1. La2 Na3 Se6 Y1 (#12): ML-r²SCAN+rVV10 hole mass 1.2 m_e
2. Co2 Nb2 Y1 (#139): ML-r2SCAN formation energy -0.1 eV/atom
3. amorphous Sn42Se37Na21 oxide: ML-r²SCAN+rVV10 (remark: a learned potential made the glass) density 4.9 g/cm³
4. C2 Nb1 Y1 (#160): ML-r²SCAN, quasi-harmonic to first order mean linear thermal expansion at 300 K by r2SCAN 7 10⁻⁶/K
5. amorphous Al51As38Sr11 oxide: ML-HSE06 (remark: a learned potential made the glass) predicted gap with tail states 4.9 eV
6. Ag1 In1 S4 Si1 (#82), at T = 300 K: ML-r²SCAN+rVV10 isotopically pure lattice thermal conductivity 2.0 W/(m K)
7. Al2 La1 Y5 (#140): ML-r2SCAN plasma frequency 1.8 eV
8. ZnO(11-20) [P6<sub>3</sub>mc]/ZnSe(110) [F-43m] stack, lattice match 2: ML-r²SCAN+rVV10 with HSE06 band edges valence offset (film less substrate) -1.3 eV
9. Al1 F4 K1(101) slab (#123): ML-r2SCAN ionization energy 8.4 eV
10. Cl3 Cs1 (#62): ML-r²SCAN+rVV10 formation energy -1.3 eV/atom
11. B1 Pd1 Rh1 (#11), (Pd_Rh + Rh_Pd) defect complex, charge: 0: ML-r2SCAN energy to exchange two nearby atoms 0.6 eV
12. tellurium in molybdenum at 750 K: ML-r2SCAN free energy of segregation to grain boundaries -1.3 eV